Surrogate-model predictions

- In (101)/O-ended PdCoO₂ (0001) interface: estimated r2SCAN+rVV10 (remark: this method has passed no lab check, and failed one on pairs that react) separation work 2.75 J m⁻²
- hexagonal Zr₅Al₃C (10-10) on top of tetragonal BiOI (001): estimated r2SCAN+rVV10 (remark: this method failed a lab check: work of separation) ideal work of separation (W_sep) 0.61 J m⁻²
- hexagonal BaAg₅ (0001) on top of cubic LaPb₃ (110): estimated r2SCAN+rVV10 ideal work of separation (W_sep) 1.43 J m⁻²
- orthorhombic ZrSi₂ (010) on top of cubic YPd₃ (100): estimated r2SCAN+rVV10 ideal work of separation (W_sep) 4.3 J m⁻²